Calculated results with some random noise added

| Formula | Space group | Case | Method | Remark | Result |
|---|---|---|---|---|---|
| α-quartz silica | P3_221, no. 154 | sodium–sulfur complex (Na_i–S_O) | approximate HSE06 hybrid DFT | - | acceptor level (0/-) below Ec 2.02 eV |
| HfO2 (hafnium oxide) | Pca2_1, no. 29 | oxygen–hafnium divacancy (V_O–V_Hf) | approximate HSE06 hybrid DFT | v_Hf(-4) may not be converged; v_Hf can rearrange into a lower defect | binding energy (positive means attraction) for V_Hf[4-] + V_O[+] ⇌ (V_Hf–V_O)[3-] 1.47 eV |
| zinc-blende silicon carbide | - | nitrogen–boron complex (N_C–B_C) | approximate HSE06 hybrid DFT | - | binding energy (positive means attraction) for EF at the CBM 0.61 eV |